Machine-learning estimates, not calculations

Imma Zn2SnO4(101) [spinel (111)] on Pnnm RuSb2(010)
functional: estimated r2SCAN+rVV10
ideal work of separation: 0.87 J m-2

R-3m KErS₂(10-14) grown on P4mm BaTiO₃(110)
functional: estimated r2SCAN+rVV10
ideal work of separation: 0.81 J m-2

P4₂/mnm GeO₂(100) grown on Pbcn CaB₂O₄(001)
functional: estimated r2SCAN+rVV10
ideal work of separation: 0.69 J m-2

P6₃/mmc Pt₂Si₃(0001) grown on Cmcm BaPd(111)
functional: estimated r2SCAN+rVV10
ideal work of separation: 1.99 J m-2

P63/mmc Ti2AlN(0001) on Pm-3m HoHg(100)
functional: estimated r2SCAN+rVV10
ideal work of separation: 3.26 J m-2

P-3m1 Li₂CeP₂(10-11) grown on P4₂/mnm SnO₂(100)
functional: estimated r2SCAN+rVV10
ideal work of separation: 0.84 J m-2

Pm-3m ScAl₃(111) grown on Pmmn Cu₃Al(001)
functional: estimated r2SCAN+rVV10
ideal work of separation: 2.81 J m-2

P-3m1 Ag₂BaS₂(0001) grown on R-3m Bi₂Te₂Se(0001)
functional: estimated r2SCAN+rVV10
ideal work of separation: 0.57 J m-2

I4/mcm Zr2Si(211) on Pm-3m RuAl(110)
functional: estimated r2SCAN+rVV10
ideal work of separation: 4.09 J m-2

Fm-3m Al(111) grown on I4/mmm Bi₂O₂Te(112)
functional: estimated r2SCAN+rVV10
remark: this method failed a lab check: work of separation
ideal work of separation: 0.86 J m-2

C2/m Ta₂Te₃(20-1) grown on Pm-3n Nb₃Au(100)
functional: estimated r2SCAN+rVV10
ideal work of separation: 1.73 J m-2

P2₁/m Ir₄Si₅(001) grown on Pm-3n V₃Sn(111)
functional: estimated r2SCAN+rVV10
ideal work of separation: 4.51 J m-2

La(001) on top of PdCoO₂(01−12) (delafossite type)
functional: estimated r2SCAN+rVV10
remark: this method has passed no lab check, and failed one on pairs that react
ideal work of separation: 3.14 J m-2

P2₁/m TaSe₃(10-1) grown on P-3m1 Ni₂In₃(01-11)
functional: estimated r2SCAN+rVV10
ideal work of separation: 0.62 J m-2

I4₁/amd Sn(101) grown on Fm-3m NiSi₂(111)
functional: estimated r2SCAN+rVV10
ideal work of separation: 1.38 J m-2

Ta(110) on top of W-terminated WC(0001) (tungsten carbide type)
functional: estimated r2SCAN+rVV10
remark: this method has passed no lab check, and failed one on pairs that react
ideal work of separation: 5.59 J m-2

P2₁/c SrBiO₃(011) grown on F-43m SiC(111)A
functional: estimated r2SCAN+rVV10
ideal work of separation: 4.27 J m-2

P-6m2 MoP(0001) grown on Im-3m Mo(110)
functional: estimated r2SCAN+rVV10
ideal work of separation: 5.56 J m-2

TiAl(101) on PbWO4(001) (scheelite structure)
functional: estimated r2SCAN+rVV10
remark: this method failed a lab check: a work of adhesion's change between two substrates
ideal work of separation: 1.77 J m-2

Im-3m Li(110) on Pca21 ZrO2(110)
functional: estimated r2SCAN+rVV10
remark: this method failed a lab check: work of separation
ideal work of separation: 1.69 J m-2

Cmcm ZrSi₂(010) grown on Pa-3 PdAs₂(100)
functional: estimated r2SCAN+rVV10
ideal work of separation: 2.63 J m-2

P63/mmc V2GaC(0001) on P-6m2 NbN(10-10)
functional: estimated r2SCAN+rVV10
ideal work of separation: 4.79 J m-2

NiAl(110) on top of HfGeO₄(001) (scheelite type)
functional: estimated r2SCAN+rVV10
remark: this method failed a lab check: a work of adhesion's change between two substrates
ideal work of separation: 1.24 J m-2

I4/m Zr₅Te₄(110) grown on Fd-3m ZrMo₂(100)
functional: estimated r2SCAN+rVV10
ideal work of separation: 2.17 J m-2

Fd-3m YNi2(100) on Fm-3m SrSe(100)
functional: estimated r2SCAN+rVV10
remark: this method failed a lab check: work of separation
ideal work of separation: 1.01 J m-2

C2/m NbAs2(001) on P42/mnm IrO2(100)
functional: estimated r2SCAN+rVV10
ideal work of separation: 4.09 J m-2

Fm-3m Rb₂Se(110) grown on Pnma NdScO₃(100)
functional: estimated r2SCAN+rVV10
ideal work of separation: 0.84 J m-2

P63/mmc CuS(0001) on Fm-3m Au(111)
functional: estimated r2SCAN+rVV10
ideal work of separation: 1.42 J m-2

Rh(001) on top of MgF₂(100) (rutile type)
functional: estimated r2SCAN+rVV10
remark: this method failed a lab check: a work of adhesion's change between two substrates
ideal work of separation: 0.56 J m-2

Fd-3m PrPt₂(100) grown on Fm-3m ErAs(100)
functional: estimated r2SCAN+rVV10
ideal work of separation: 2.04 J m-2

Im-3m Nb(110) grown on Fd-3m LaRu₂(100)
functional: estimated r2SCAN+rVV10
ideal work of separation: 4.01 J m-2

I4/mcm Ta₅Si₃(110) grown on Fm-3m Pt(111)
functional: estimated r2SCAN+rVV10
ideal work of separation: 5.6 J m-2